In place of calculations or measurements, all entries below give a machine-learned model's estimate of what the named method would yield. Some random noise has been added.

Note on a B-on-Ge substitution next to a Mn-on-Si substitution (BGe–MnSi) in zinc-blende Si0.5Ge0.5 (ordered alloy): binding energy (positive if they attract) (between neutral defects) with estimated DFT-HSE06 is 0.46 eV.
Note on C on Ge's site next to Cr on Si's site in zinc-blende SiGe (F-43m, an ordered alloy): binding energy (positive if they attract) (between neutral defects) with estimated DFT-HSE06 is 0.94 eV.
We consider a defect pair of copper replacing silicon and hydrogen replacing carbon in 4H-carborundum, for which the estimated DFT-HSE06 E_bind for neutral pair from neutral constituents (positive means attraction) is about 2.52 eV.
When In on Ge's site next to interstitial S in zinc-blende SiGe (F-43m, an ordered alloy) is treated with estimated DFT-HSE06, the binding energy (positive if they attract) (between neutral defects) is about 0.5 eV.
We report the estimated DFT-HSE06 sequential binding energy (energy with which the preformed neutral cluster holds one further neutral interstitial) for interstitial vanadium bound to a vacancy decorated with four Bi on adjacent substitutional sites in Si as 0.8 eV.
Property: complex binding energy (neutral defects, energy released on pairing); system: a Sc dopant on a Si site adjacent to O at an interstitial site in zinc-blende GeSi (#216, modeled as an ordered alloy); estimated DFT-HSE06 value: about 1.08 eV.
